Rough figures, taken from calculations and perturbed at random

Within approximate HSE, Zr_Hf–C_O in baddeleyite-type HfO2 is found to have a binding energy of the complex (positive = bound) for C_O[3+] + Zr_Hf[0] ⇌ (C_O–Zr_Hf)[3+] of 0.38 eV.
Within approximate HSE, O_i–Mg_Si in 4H-SiC is found to have a binding energy of the complex (positive = bound) for neutral pair from neutral constituents of 1.95 eV.
Within approximate HSE, H_i–Sn_Si in alpha-quartz SiO2 in #154 is found to have a binding energy of the complex (positive = bound) for Sn_Si[0] + H_i[0] ⇌ (Sn_Si–H_i)[0] of 2.31 eV.
Within approximate HSE, Pt on Si's site next to interstitial Na in diamond cubic Si in Fd-3m is found to have a binding energy of the complex (positive = bound) for Pt_Si[-] + Na_i[+] ⇌ (Pt_Si–Na_i)[0] of 0.18 eV.
Within approximate HSE, Si_Zn–Na_Zn in B4 ZnO (remark: a level of Na_Zn may be missing) is found to have a binding energy of the complex (positive = bound) for neutral pair from neutral constituents of 3.33 eV.
Y_Al–Ca_Al in corundum (Al2O3) was studied in approximate HSE, where its binding energy of the complex (positive = bound) for Ca_Al[0] + Y_Al[0] ⇌ (Ca_Al–Y_Al)[0] equals 0.29 eV.